# Estimates from a network trained on simulations for possibly hypothetical materials (not calculations)

O7Sb2Te2 (space group C2/m), (110) slab; ML-r2SCAN meta-GGA; ionization potential: 5.86 eV
AlRbSe2 (space group I4/mcm), (101) slab; ML-r2SCAN meta-GGA; ionization potential: 5.20 eV
NaPN2 (space group I-42d), (110) surface; ML-r²SCAN+rVV10; ionization potential: 5.53 eV
Al2Ge2Ni2O9 (space group P-3c1), (0001) slab; ML-r²SCAN+U; ionization potential: 5.90 eV
AgO5Y3 (space group C2/m), (11-1) slab; ML-r²SCAN+rVV10; ionization potential: 5.21 eV
Nb2O7Th (space group Cmcm), (100) slab; ML-r2SCAN meta-GGA; ionization potential: 6.99 eV
O2Zr (space group P-3m1), (0001) slab; ML-r2SCAN meta-GGA; ionization potential: 8.60 eV
Mg6ZrO8 (space group Fmmm), (102) surface; ML-r2SCAN meta-GGA; ionization potential: 5.37 eV
BaCl3Cs (space group Pnma), (121) slab; ML-r2SCAN meta-GGA; ionization potential: 6.63 eV
O24PtTi11 (space group P21/m), (001) slab; ML-r2SCAN meta-GGA; ionization potential: 7.06 eV
Bi4Ca2O14SnTh2 (space group P21), (001) slab; ML-r2SCAN meta-GGA; ionization potential: 5.14 eV
TlRaTbWO6 (space group F-43m), (331) surface; ML-r2SCAN meta-GGA (remark: 4f levels left out); ionization potential: 4.93 eV